Hf3Mo on amorphous Al2O3 with 7 O/nm² between them | ML-r²SCAN (remark: a learned potential made the glass) | unrelaxed W_sep 2.65 J m-2